## Cd2CuTi3(PO4)6 (space group P1)
ML-r2SCAN+U results
estimated band gap E_g: 2.04 eV

## Mg8Be7ZnO16 (space group P3m1)
ML-r2SCAN meta-GGA results
electron effective mass: 0.50 m_0